At the ML-r2SCAN shifted to the HSE06 gap level, strontium zinc oxysulfide [No. 11] shows a direct absorption at 589 nm of 0.0 per μm.
According to ML-r2SCAN, Ir2La2Mg3Ti [No. 38] has a volume of 22.6 Å³ per atom.